Surrogate-model predictions

surrogate r2SCAN+rVV10 predicts that Pnma Sr3GeO(100) on Pm-3m Ca3SnO(110) has a work of separation of 1.78 J/m^2.

surrogate r2SCAN+rVV10 gives Pm-3m HoRh(100) on P4/nmm BaHCl(001) (remark: this method failed a lab check: work of separation) a work of separation of 0.67 J/m^2.

surrogate r2SCAN+rVV10 gives a film of cubic YPd3(100) on cubic SnF3(100) (remark: this method failed a lab check: work of separation) a work of separation of 2.58 J/m^2.

surrogate r2SCAN+rVV10 gives P42/mnm MoO2(100) on Pm-3m PdCu3(110) a work of separation of 1.39 J/m^2.

surrogate r2SCAN+rVV10 predicts that a film of orthorhombic Cr3C2(001) on tetragonal ZnAl2Se4(100) (remark: this method failed a lab check: work of separation) has a work of separation of 1.59 J/m^2.

surrogate r2SCAN+rVV10 predicts that a film of cubic TbHg(100) on tetragonal Sn(110) has a work of separation of 2.41 J/m^2.

surrogate r2SCAN+rVV10 predicts that Pm-3m CsAu(110) on I-42m Cu2ZnSiTe4(110) has a work of separation of 0.75 J/m^2.

surrogate r2SCAN+rVV10 predicts that a film of cubic TiPtGe(110) on rhombohedral KPrS2(10-14) has a work of separation of 1.18 J/m^2.

surrogate r2SCAN+rVV10 predicts that a film of tetragonal Hf3Ge2(110) on cubic CoSi2(111) has a work of separation of 3.62 J/m^2.

surrogate r2SCAN+rVV10 predicts that I-42m Ag2ZnSnS4(001) on C2/m As2Te3(001) has a work of separation of 0.43 J/m^2.

surrogate r2SCAN+rVV10 predicts that a film of orthorhombic PbCl2(001) on tetragonal LaCuOSe(100) has a work of separation of 0.66 J/m^2.

surrogate r2SCAN+rVV10 predicts that a film of cubic Al(100) on cubic Mo3Ge(100) has a work of separation of 3.85 J/m^2.

surrogate r2SCAN+rVV10 predicts that a film of hexagonal Zr2InN(10-10) on cubic LiTl(100) has a work of separation of 1.23 J/m^2.

surrogate r2SCAN+rVV10 gives a film of orthorhombic ScGe(010) on tetragonal FePt(101) a work of separation of 2.68 J/m^2.

surrogate r2SCAN+rVV10 predicts that a film of monoclinic SrBiO3(011) on rhombohedral InF3(01-12) has a work of separation of 1.11 J/m^2.

surrogate r2SCAN+rVV10 predicts that a film of rhombohedral BiAlO3(11-20) on orthorhombic LaGaO3(100) has a work of separation of 3.05 J/m^2.